Estimated by a model fitted to DFT

At the ML-predicted HSE06 level, a nearest-neighbor Li_C–Mn_i pair in cubic diamond (C) (remark: shallow levels aren't counted) shows a transition level above valence band (0/-1) of 2.97 eV.
At the estimated HSE06 level, a nearest-neighbor Al_Hf–Hf_i pair in ordered Hf0.5Zr0.5O2 (space group Pc, no. 7) (modeled as an ordered alloy) shows a binding energy (positive if they attract) (Al_Hf(-1) + Hf_i(0) → Al_Hf–Hf_i(-1)) of 0.81 eV.
At the surrogate HSE06 level, a nearest-neighbor Sr_Ga–Ga_i pair in wurtzite GaN (space group P63mc, no. 186) shows a binding energy (positive if they attract) (Sr_Ga(-1) + Ga_i(+1) → Sr_Ga–Ga_i(0)) of 0.98 eV.
At the ML-HSE06 level, a nearest-neighbor Zn_Ti–Cr_i pair in rutile TiO2 (remark: shallow levels aren't counted) shows a transition level above valence band (+3/+2) of 0.42 eV.